Estimates, from a fitted model

Typical value at room temperature, ML-estimated energy gap of CsZnBr3: 5.43 eV
At ambient conditions the ML-estimated energy gap of Sr2Tl0.95Cs0.05CuO5.24 is 1.23 eV.
At room temperature the ML-estimated band gap of RbGdCdTe3 is approximately 2.20 eV.
Property summary for La2NbIO5: ML-estimated band gap, 2.77 electron volts.
<!-- CsTbZnS3 ML-estimated band gap: 2.9 eV -->
For Co0.99Mn0.01V2Se4: ML-estimated band gap ≈ 0.63 eV
Example 2.3. YSbSe4 has an ML-estimated fundamental gap of 1.18 eV.
props['K2Zn0.97Cd0.03S2']['ML-estimated band gap'] = '3.58 electron-volts'
Figure 3. Structure of NdCdB5O10, whose ML-estimated band gap is 5.26 electronvolts.
Students should remember that CaK2V4O12 has an ML-estimated E_g of 3.26 electron-volts.
Recall: the ML-estimated band gap of Mg8CdB9ClO22 is 5.08 eV.
pretty sure the ML-estimated bandgap of Al2SnS is 1.5 electron-volts
monoclinic GaSe0.37Te0.63 (C2/m, No. 12) is characterized by a room-temperature ML-estimated band gap of 1.69 eV.
ML-estimated fundamental gap (NdFe0.8Sc0.2O3): 2.1 electron volts
NaSmS3 — ML-estimated E_g: 2.3 electronvolts